K₃O₂Se₂V (Imm2) / ML-r2SCAN+rVV10 / hole mass: 2.3 mₑ
Mn2H3C3NClO (C2/m) / ML-r2SCAN+rVV10 / hole mass: 6 mₑ
GaO₇SrYZn₃ (C2/m) / ML-r2SCAN / hole mass: 2.2 mₑ
Ag₁₂CuGa₃O₁₈Rb₂Ta₂ (P2₁/c) / ML-r2SCAN / hole mass: 2.3 mₑ
In₂O₁₁Ti₅ (P2₁/m) / ML-r2SCAN+U / hole mass: 4 mₑ
ordered MgTe₀.₇₅Se₀.₂₅ (P-43m) / ML-HSE06 with spin-orbit coupling where it matters, averaged at 300 K, over all directions / average hole effective mass (HSE06): 1.0 mₑ
HgRh₂S₄ (Fd-3m) / ML-r2SCAN / hole mass: 2.1 mₑ
Si3FeNb2O12 (C2/c) / ML-r2SCAN+U / hole mass: 29 mₑ
H₄La₂Se (R-3m) / ML-HSE06 with spin-orbit coupling where it matters, averaged at 300 K, over all directions / average hole effective mass (HSE06): 0.5 mₑ
Cu₃O₈P₂ (R3) / ML-r2SCAN / hole mass: 8 mₑ
AgCd₅Cl₁₂ (C2/m) / ML-r2SCAN+rVV10 / hole mass: 5 mₑ
Na₄O₄Pb (P-1) / ML-r2SCAN / hole mass: 12 mₑ